Surrogate-model predictions

compound & functional & remark & work of separation [J/m²] \\
\hline
P4/mmm iron platinum (001)/Pa3̄ magnesium ditelluride (100) interface & ML-estimated r²SCAN+rVV10 & this method failed a lab check: work of separation & 2.16 \\
Fd3̄m PrMg₂ (110)/Pnma ZrPtGe (100) interface & ML-estimated r²SCAN+rVV10 & - & 2.93 \\
Pnnm CaBr2(110) on P63/mmc MoTe2(0001) & ML-estimated r²SCAN+rVV10 & - & 0.21 \\
Fd-3m LaNi2(110) on Pbcn W2C(010) & ML-estimated r²SCAN+rVV10 & - & 3.94 \\
Ce(111) on NiGe(210) (MnP structure) & ML-estimated r²SCAN+rVV10 & this method has passed no lab check, and failed one on pairs that react & 3.03 \\
P6̄m2 tungsten carbide (101̄1)/Pm3̄m lanthanum aluminate (100) interface & ML-estimated r²SCAN+rVV10 & this method failed a lab check: work of separation & 2.39 \\
C2/m Ni3Sn4(20-1) on P63/mmc Zr3Al3C5(0001) & ML-estimated r²SCAN+rVV10 & - & 2.42 \\
I4̄2d silver aluminum selenide (101)/Pnma antimony selenide (100) interface & ML-estimated r²SCAN+rVV10 & - & 0.25 \\
La(111) on WC-ended W2C(110) (ζ-Fe2N structure) & ML-estimated r²SCAN+rVV10 & this method has passed no lab check, and failed one on pairs that react & 3.61 \\
P3₁21 barium zincate (101̄0)/P3̄m1 MgBe₂N₂ (101̄1) interface & ML-estimated r²SCAN+rVV10 & - & 1.21 \\
P3̄m1 Ni₂In₃ (0001)/P3̄m1 barium magnesium niobate (0001) interface & ML-estimated r²SCAN+rVV10 & this method failed a lab check: work of separation & 1.08 \\
P4₂/n silver orthosilicate (111)/R3m germanium telluride (112̄0) interface & ML-estimated r²SCAN+rVV10 & - & 0.86 \\
P6₃/mmc tungsten diboride (0001)/Pnma strontium metatantalate (100) interface & ML-estimated r²SCAN+rVV10 & this method failed a lab check: work of separation & 1.68 \\
Pnma dinickel germanide (001)/Pa3̄ zinc diselenide (110) interface & ML-estimated r²SCAN+rVV10 & this method failed a lab check: work of separation & 2.03 \\
Fm3̄m aluminum (111)/R3̄m RbTbS₂ (101̄4) interface & ML-estimated r²SCAN+rVV10 & this method failed a lab check: work of separation & 0.62 \\
P3̄m1 hafnium ditelluride (0001)/P2₁/c bismuth oxide (010) interface & ML-estimated r²SCAN+rVV10 & this method failed a lab check: work of separation & 0.23 \\
Pm3̄m AuZn (110)/C2/c Pd₅B₂ (201) interface & ML-estimated r²SCAN+rVV10 & - & 2.77 \\
P6₃/mmc ruthenium (0001)/Fm3̄m diiridium phosphide (100) interface & ML-estimated r²SCAN+rVV10 & - & 5.52 \\
Fm-3m Co2MnSn(100) on P4/mmm BaNb4O6(001) & ML-estimated r²SCAN+rVV10 & - & 2.96 \\
R3̄m diyttrium carbide (101̄4)/Fd3̄m HfW₂ (100) interface & ML-estimated r²SCAN+rVV10 & - & 3.17 \\
Fm3̄m hafnium carbide (100)/F4̄3m TbNiSb (100) interface & ML-estimated r²SCAN+rVV10 & this method failed a lab check: work of separation & 2.03 \\
C2/c Y2SiO5(11-1) on C2/m GaTe(20-1) & ML-estimated r²SCAN+rVV10 & - & 0.38 \\
R-3m Bi(01-12) on F-43m ZnTe(110) & ML-estimated r²SCAN+rVV10 & this method failed a lab check: work of separation & 0.29 \\
Pnma SrCaSn (100)/Fm3̄m lithium sulfide (111) interface & ML-estimated r²SCAN+rVV10 & - & 0.64 \\